At the ML-r2SCAN+rVV10 level, LaAsTe in Pnma shows a predicted band gap of 0.24 eV. At the ML-r2SCAN+rVV10 level, monolayer HfSe2 on ZrSiS shows a unrelaxed work of separation of 0.27 J/m². At the ML-r2SCAN+rVV10 level, monoclinic Ba2CuPO in P2_1/m, monoclinic shows an electron effective mass of 0.71 m_e. According to ML-r2SCAN meta-GGA, a neutral gold-site vacancy (V_Au) in tetragonal CrAu in P4/mmm, tetragonal (Au-rich conditions) has a formation energy of 1.61 eV. According to ML-r2SCAN meta-GGA, the interchange of one Y atom and one Co atom in orthorhombic Y2Mg3Al3Co2 in Fddd, orthorhombic (charge: 0) has an energy to exchange two nearby atoms of 2.54 eV. According to ML-r2SCAN+rVV10 with HSE06 band edges, the ZnGa2O4(001)/Ag(001) interface has an electron barrier of 1.02 eV. According to ML-r2SCAN with HSE06 band edges, NbO deposited on InP(001) (remark: this method failed a lab check) has an electron barrier of 0.38 eV. According to ML-r2SCAN+rVV10, monoclinic CaBiPdSe3 in P2_1/m, monoclinic has a shear modulus of 18.3 GPa.